These calculated values have been blurred a little, so none is exact.

The table lists the approximate hybrid DFT (HSE06) transition level (-1/-3) above Ev for H at an interstitial site adjacent to the Mg vacancy in rock-salt magnesium oxide as about 6.95 eV.
For Cl on Se's site next to a vacancy of Zn in zinc-blende ZnSe (F-43m), we find the approximate hybrid DFT (HSE06) Eb for Fermi level at the conduction band minimum (> 0 is attractive) to be about 1.27 eV.
[approximate r2SCAN+rVV10 with HSE06 band edges] The n-type barrier height for 1L GeS contacted by Zn (0001) (remark: this method failed a lab check: a barrier's change between two contacts, against spectra) is about 0.8 eV.
In approximate DFT (r2SCAN), the free energy of solute segregation to grain boundaries associated with the Ru host with Mn solute at T = 600 K is about -0.15 eV.
In approximate hybrid DFT (HSE06), the transition level (+5/+3) below Ec associated with Sr incorporated on the Zr sublattice adjacent to N incorporated on the O sublattice in monoclinic zirconium dioxide (P2_1/c, no. 14) (remark: N_O–Sr_Zr(+5) may not be converged) is 4.78 eV.
Going by approximate hybrid DFT (HSE06), the Eb for neutral defects (> 0 is attractive) for Ti incorporated on the Mo sublattice adjacent to N incorporated on the S sublattice in 2H-molybdenum disulphide (P6_3/mmc, no. 194) should be 0.14 eV.
The short answer is that the approximate hybrid DFT (HSE06) transition level (+4/+2) above Ev for Li incorporated on the Ga sublattice adjacent to As incorporated on the N sublattice in hexagonal gallium nitride (remark: As_N–Li_Ga(+4) can rearrange into a lower defect; As_N–Li_Ga(+4) may not be converged; As_N–Li_Ga(+2) can rearrange into a lower defect; As_N–Li_Ga(+2) has rearranged away from the named sites; As_N–Li_Ga can rearrange into a lower defect; a lower state of As_N–Li_Ga(+4) may be missing) is about 0.1 eV.
The approximate hybrid DFT (HSE06) functional places the total energy with the impurity replacing P in the first atomic layer of In0.5Ga0.5P minus that with it at the main interface site for substitutional Se on the P site at the In0.5Al0.5P/In0.5Ga0.5P(001) interface (1.55×10¹⁴ cm⁻²) at 0.0 eV.
The predicted Eb for neutral defects (> 0 is attractive) for C incorporated on the N sublattice adjacent to Al incorporated on the B sublattice in h-boron nitride, using approximate hybrid DFT (HSE06), is about -0.10 eV.
